{"formula": "Mg(0001)/NiSi(111) stack", "xc": "ML-r2SCAN+rVV10", "remark": "this method failed a lab check", "work of separation [J/m²]": 2.17}
{"formula": "Rh(111) on Pd2Si(10−11) (Fe2P structure)", "xc": "ML-r2SCAN+rVV10", "remark": "this method failed a lab check", "work of separation [J/m²]": 3.50}
{"formula": "Ag(111)/ZnWO4(010) stack", "xc": "ML-r2SCAN+rVV10", "remark": "this method failed a lab check", "work of separation [J/m²]": 0.65}
{"formula": "Hf(0001)/MoN(10−10) stack", "xc": "ML-r2SCAN+rVV10", "remark": "this method failed a lab check", "work of separation [J/m²]": 4.52}
{"formula": "Pt3Sn(111) on HfN(001) (rock salt structure)", "xc": "ML-r2SCAN+rVV10", "remark": "this method failed a lab check", "work of separation [J/m²]": 3.46}
{"formula": "Zr(0001)/corundum-structured Ga2O3(01−12) stack", "xc": "ML-r2SCAN+rVV10", "remark": "this method failed a lab check", "work of separation [J/m²]": 3.52}
{"formula": "Mo(110)/WO3(001) stack", "xc": "ML-r2SCAN+rVV10", "remark": "this method failed a lab check", "work of separation [J/m²]": 1.89}
{"formula": "CuAu(101)/Al-terminated Ti2AlC(0001) stack", "xc": "ML-r2SCAN+rVV10", "remark": "this method failed a lab check", "work of separation [J/m²]": 2.96}
{"formula": "Mo(110)/MoSi2(001) stack", "xc": "ML-r2SCAN+rVV10", "remark": "this method failed a lab check", "work of separation [J/m²]": 4.75}
{"formula": "Zn(0001) on HfSi(111) (FeB structure)", "xc": "ML-r2SCAN+rVV10", "remark": "this method failed a lab check", "work of separation [J/m²]": 1.94}
{"formula": "Na(110)/Mo2N(100) stack", "xc": "ML-r2SCAN+rVV10", "remark": "this method failed a lab check", "work of separation [J/m²]": 1.18}
{"formula": "Ir(111)/Ta2Si(101) stack", "xc": "ML-r2SCAN+rVV10", "remark": "this method failed a lab check", "work of separation [J/m²]": 5.41}
{"formula": "Ca(111)/Al-terminated Ti2AlC(0001) stack", "xc": "ML-r2SCAN+rVV10", "remark": "this method failed a lab check", "work of separation [J/m²]": 1.68}
{"formula": "Bi(0001)/Ta3N5(011) stack", "xc": "ML-r2SCAN+rVV10", "remark": "this method failed a lab check", "work of separation [J/m²]": 0.45}
{"formula": "Ni(001) on B-ended ZrB2(0001) (aluminium diboride structure)", "xc": "ML-r2SCAN+rVV10", "remark": "this method failed a lab check", "work of separation [J/m²]": 5.64}
{"formula": "AgMg(110)/BaWO4(101) stack", "xc": "ML-r2SCAN+rVV10", "remark": "this method failed a lab check", "work of separation [J/m²]": 0.54}
{"formula": "W(110)/Mo2B(101) stack", "xc": "ML-r2SCAN+rVV10", "remark": "this method failed a lab check", "work of separation [J/m²]": 5.47}
{"formula": "K(110)/rutile-structured TiO2(110) stack", "xc": "ML-r2SCAN+rVV10", "remark": "this method failed a lab check", "work of separation [J/m²]": 1.50}
{"formula": "Na(110)/YF3(111) stack", "xc": "ML-r2SCAN+rVV10", "remark": "this method failed a lab check", "work of separation [J/m²]": 0.47}
{"formula": "Zn(0001)/C-terminated MoC(0001) stack", "xc": "ML-r2SCAN+rVV10", "remark": "this method failed a lab check", "work of separation [J/m²]": 2.71}
{"formula": "Ni(111)/V2C(110) stack", "xc": "ML-r2SCAN+rVV10", "remark": "this method failed a lab check", "work of separation [J/m²]": 4.38}
{"formula": "Ti(0001)/MoSi2(101) stack", "xc": "ML-r2SCAN+rVV10", "remark": "this method failed a lab check", "work of separation [J/m²]": 4.67}
{"formula": "Cd(0001)/baddeleyite-structured ZrO2(001) stack", "xc": "ML-r2SCAN+rVV10", "remark": "this method failed a lab check", "work of separation [J/m²]": 0.56}
{"formula": "W(110)/La2O3(0001) stack", "xc": "ML-r2SCAN+rVV10", "remark": "this method failed a lab check", "work of separation [J/m²]": 1.62}
{"formula": "Nb(110)/OsO2(110) stack", "xc": "ML-r2SCAN+rVV10", "remark": "this method failed a lab check", "work of separation [J/m²]": 4.70}
{"formula": "Ir(111)/Pt-terminated PtCoO2(0001) stack", "xc": "ML-r2SCAN+rVV10", "remark": "this method failed a lab check", "work of separation [J/m²]": 5.78}
{"formula": "Sb(0001)/Al-terminated Ta2AlC(0001) stack", "xc": "ML-r2SCAN+rVV10", "remark": "this method failed a lab check", "work of separation [J/m²]": 1.04}
{"formula": "CuPd(110)/MgF2(100) stack", "xc": "ML-r2SCAN+rVV10", "remark": "this method failed a lab check", "work of separation [J/m²]": 0.39}
{"formula": "Ag(111)/ZnGa2O4(001) stack", "xc": "ML-r2SCAN+rVV10", "remark": "this method failed a lab check", "work of separation [J/m²]": 0.95}
{"formula": "In(101) on LiTaO3(11−20) (lithium niobate structure)", "xc": "ML-r2SCAN+rVV10", "remark": "this method failed a lab check", "work of separation [J/m²]": 0.53}
{"formula": "Rh(001) on OsB2(110) (ruthenium diboride structure)", "xc": "ML-r2SCAN+rVV10", "remark": "this method failed a lab check", "work of separation [J/m²]": 4.89}
{"formula": "Pd(001)/KBr(001) stack", "xc": "ML-r2SCAN+rVV10", "remark": "this method failed a lab check", "work of separation [J/m²]": 0.66}